Estimates, from a fitted model

For each compound: ML-estimated work function [eV]; ML-estimated bulk modulus [GPa]; ML-estimated point of fusion [K]
AgBiAs2Se6: 5.35, 36, 799
PtGa3: 4.38, 120, 900
Pt0.98Co0.02: 5.79, 290, 1918
Zr3S2: 3.70, 130, 2133
Ta4Ga2O13: 5.41, 220, 1882
Sr0.9Ca0.1B6: 3.05, 160, 2625
Ce3Sb5 (No. 43): 3.81, 59, 1660
SrP6 (Pm-3m): 4.28, 31, 1015